Values estimated by a neural network (not simulated directly):

Calculations on monoclinic Li₂SnTeO₆ (No. 14) with ML-r²SCAN yield a ⟨ωph⟩ of 391 cm⁻¹. Calculations on tetragonal SrScIn₃ (No. 119) with ML-r²SCAN yield a ⟨ωph⟩ of 111 cm⁻¹. Calculations on SnIrS (P21/c) with ML-r²SCAN yield a ⟨ωph⟩ of 196 cm⁻¹. With ML-r2SCAN+rVV10, we obtain for monoclinic Ba₂PuHf₃ZnS₁₁ (No. 12) a ⟨ωph⟩ of 184 cm⁻¹. Calculations on monoclinic Li₃Al(HPO₄)(PO₄)(OH) (No. 12) with ML-r²SCAN yield a ⟨ωph⟩ of 656 cm⁻¹. Calculations on monoclinic Rb₂CeInBr₆ (No. 14) with ML-r2SCAN+U+rVV10 yield a ⟨ωph⟩ of 77 cm⁻¹. Calculations on CuMoPbF7 (P63mc) with ML-r²SCAN yield a ⟨ωph⟩ of 236 cm⁻¹. With ML-r²SCAN, we obtain for tetragonal HgGaAlSe₄ (No. 82) a ⟨ωph⟩ of 163 cm⁻¹. Calculations on Ga5Te8 (P63mc) with ML-r²SCAN yield a ⟨ωph⟩ of 119 cm⁻¹. With ML-r²SCAN, we obtain for orthorhombic ReNBr₂ (No. 44) a ⟨ωph⟩ of 254 cm⁻¹. Calculations on monoclinic Na₉Li₆Y₅S₁₅ (No. 11) with ML-r²SCAN yield a ⟨ωph⟩ of 210 cm⁻¹. Calculations on tetragonal SrVO₃ (No. 140) with ML-r2SCAN+U yield a ⟨ωph⟩ of 323 cm⁻¹. With ML-r²SCAN, we obtain for orthorhombic SrNiTe₂O₇ (No. 40) a ⟨ωph⟩ of 353 cm⁻¹. Calculations on rhombohedral Sc₂Ti₅O₁₃ (No. 146) with ML-r²SCAN yield a ⟨ωph⟩ of 386 cm⁻¹. Calculations on SrAg2Se2 (P-3m1) with ML-r²SCAN yield a ⟨ωph⟩ of 101 cm⁻¹. With ML-r2SCAN+rVV10, we obtain for triclinic Pt₂CrO₆ (No. 2) a ⟨ωph⟩ of 407 cm⁻¹.